# Estimates from a network trained on simulations for known or invented materials

Crystal & Theory & Remark & Young's modulus of elasticity [GPa] \\
\hline
amorphous Co84B13W3 & ML-r²SCAN & a learned potential made the glass; the modulus is about 15% above a fully relaxed glass's & 170 \\